Crystal; Symmetry; Theory; Spectral reflectance R(λ) at 633 nm [%]
ordered Ba₁.₅Sr₁.₅Zr₂Ag₂Pd₄; Immm; ML-r2SCAN; 49.4